ML estimates for materials that may not exist:

compound & symmetry & case & theory & result \\
\hline
Zr-Fe-Al compound Zr$_{2}$FeAl$_{6}$ & No. 12 & (31$\bar{1}$) surface & ML-r²SCAN & E$_{vac}$ − E$_{F}$ 4.2 eV \\
YGe2NbO8 & I-4m2 & - & ML-HSE06 & estimated electronic band gap 4.7 eV \\